Surrogate-model predictions for materials that may not exist (not simulated directly).

crystal, symmetry, functional, bulk elastic modulus [GPa]
NbCr4Cu4Ru2, "C2/m, no. 12", ML-r2SCAN meta-GGA, 160
Cs2K2Au, "P4/mmm, no. 123", ML-r²SCAN+rVV10, 8.0
CrSn5PdC3, "P4/mmm, no. 123", ML-r2SCAN meta-GGA, 94
ZnGe2Br6, Fdd2, ML-r²SCAN+rVV10, 13.9